Values estimated by a neural network for possibly hypothetical materials

With ML-r²SCAN, we obtain for Zn2Pt3Si (space group R-3m) a shear modulus G of 68 GPa.
Calculations on MgSnGeTe3 (space group Immm, no. 71) with ML-r2SCAN+rVV10 yield a shear modulus G of 31.8 GPa.
Calculations on Mg2Al4SiSnP8 (space group C2/c) with ML-r2SCAN+rVV10 yield a shear modulus G of 38.8 GPa.
With ML-r2SCAN+rVV10, we obtain for TlAsO2 (space group Cc) a shear modulus G of 10.4 GPa.
With ML-r²SCAN, we obtain for La3NiGe2 (lanthanum nickel germanide) (space group Pnma, no. 62) a shear modulus G of 28.0 GPa.
Calculations on Zr2Nb2Se (space group I4/mmm) with ML-r²SCAN yield a shear modulus G of 46.0 GPa.
Calculations on Hf3Co2Mn6Zn intermetallic (space group P-3m1, no. 164) with ML-r²SCAN yield a shear modulus G of 77 GPa.
Calculations on SrPb3S4 (space group Pm-3m) with ML-r2SCAN+rVV10 yield a shear modulus G of 32.9 GPa.
Calculations on La4Cu2Sn5 intermetallic (space group C2/m, no. 12) with ML-r²SCAN yield a shear modulus G of 37.7 GPa.
With ML-PBEsol, we obtain for Ca2Cu2Ga3 intermetallic (space group C2/m, no. 12) a shear modulus G of 36.3 GPa.
Calculations on La2Al2I7 (lanthanum aluminum iodide) (space group Fd-3m, no. 227) with ML-r2SCAN+U yield a shear modulus G of 9.0 GPa.
Calculations on BaTi4Se8 (space group R-3m) with ML-r2SCAN+rVV10 yield a shear modulus G of 22.3 GPa.
With ML-r²SCAN, we obtain for Ir4Ag2Si3 (iridium silver silicide) (space group Amm2, no. 38) a shear modulus G of 73 GPa.
Calculations on K2SnTe3 (potassium tin telluride) (space group Cmcm, no. 63) with ML-r²SCAN yield a shear modulus G of 6.5 GPa.
With ML-r²SCAN, we obtain for La3MnC3 (lanthanum manganese carbide) (space group Cmcm, no. 63) a shear modulus G of 39.7 GPa.
Calculations on YFe3Ga2Pt2O12 (space group Pn-3, no. 201) with ML-r²SCAN yield a shear modulus G of 83 GPa.
Calculations on CsNi5Ge3 (cesium nickel germanide) (space group Pmma, no. 51) with ML-r2SCAN+rVV10 yield a shear modulus G of 29.3 GPa.
With ML-r²SCAN, we obtain for ordered V3Si0.5Ge1.5Ni2Pt (space group Cmmm, no. 65) a shear modulus G of 87 GPa.
Calculations on La2Sn2Sb (space group R3m) with ML-r²SCAN yield a shear modulus G of 25.8 GPa.
Calculations on Sc6U5Se (scandium uranium selenide) (space group C2/m, no. 12) with ML-r²SCAN yield a shear modulus G of 40.5 GPa.
With ML-r2SCAN+rVV10, we obtain for CdBeGe2As4 (space group Ama2, no. 40) a shear modulus G of 40.9 GPa.
Calculations on NiRh2Sb3 (space group Pnma) with ML-r2SCAN+rVV10 yield a shear modulus G of 60 GPa.
Calculations on Ca4SiP4 (space group P-43n, no. 218) with ML-r²SCAN yield a shear modulus G of 37.0 GPa.
Calculations on Sc5Mn2C7 (space group P4/mmm) with ML-r²SCAN yield a shear modulus G of 97 GPa.